A machine-learned model estimated all of the following values to approximate the stated functional; they are not calculations or measurements. Some random noise has been added.

Note that the ML-estimated HSE E_b (> 0 is attractive) for neutral defects for the complex formed by scandium replacing lanthanum and an interstitial titanium atom in A-lanthanum(III) oxide is about 2.0 eV.
Evaluating the segregation energy (best interface site versus semiconductor bulk, negative values favour pile-up) for an extra Zn atom between lattice sites at the GdSi/Ge(110) interface (remark: an idealized interface) with ML-estimated r²SCAN gives -2.5 eV.
Density functional theory with ML-estimated HSE puts the binding energy of the added interstitial for a dopant-vacancy complex of composition Se2V in Si-I with one Pt atom in an interstitial position attached (remark: all defects neutral) at 2.8 eV.
The entry for vanadium substituting for Zn paired with a Te monovacancy in ZnTe records the ML-estimated HSE binding energy E_b (neutral defects, isolated defects minus complex) as 0.6 eV.
System: an overlayer of Ag(111) on Si2N2O(010) (sinoite type) with N at a coverage of 2/3 ML at the buried interface (remark: not checked against measurements); functional: ML-estimated r²SCAN; separation energy per unit area (after relaxation, impurity kept on the side that minimizes the energy): 0.3 J/m^2.
Question: For a complex of one vacancy and three Sb on adjoining lattice sites in α-germanium after capturing an interstitial Pt atom, what is the trapping energy (energy released when the neutral cluster binds one more neutral interstitial) in ML-estimated HSE? Answer: 2.3 eV.
In the case of Sr<sub>Ge</sub>–Cr<sub>i</sub> in zincblende SiGe (F-43m, no. 216, ordered alloy), the binding energy (positive if they attract) (between neutral defects) from ML-estimated HSE is 2.3 eV.
Note that the ML-estimated HSE binding energy (positive if they attract) (between neutral defects) for the S–Sc complex (S_i–Sc_i) in calcium fluoride CaF2 (Fm-3m) is about 6.3 eV.
